Estimates for ideal, clean interfaces

Pm-3m NdCd(110) on P4/nmm LiOH(001); estimated r2SCAN+rVV10 (remark: this method failed a lab check: work of separation); work of separation: 0.61 J/m²
cubic Nb3Pt(100) with a tetragonal FePd(001) overlayer; estimated r2SCAN+rVV10; work of separation: 4.88 J/m²
rhombohedral CaCO3(10-14) with a hexagonal TaB2(10-11) overlayer; estimated r2SCAN+rVV10 (remark: this method failed a lab check: work of separation); work of separation: 0.72 J/m²
orthorhombic Zr2Se(110) with a cubic CoSi2(110) overlayer; estimated r2SCAN+rVV10; work of separation: 3.57 J/m²